RuAl (110) on scheelite-type BaWO4 (101); ML-r2SCAN+rVV10 with HSE06 band edges; n-type Schottky barrier 2.20 eV
C9H14N2O4Pt (P-1, no. 2); ML-r2SCAN+rVV10; predicted energy gap 2.82 eV
Al3PtSi2Y3 (P-62m, no. 189); ML-DFT (r2SCAN); modulus of rigidity 65 GPa
AlF3H2O2Ra (P-1, no. 2); ML-hybrid DFT (HSE06); high-frequency dielectric constant 2.38